Surrogate-model predictions

According to ML-predicted r2SCAN+rVV10, LaMg3(110) on a LiCl(100) substrate (remark: this method failed a lab check: work of separation) has an interface separation energy of 0.3 J/m2.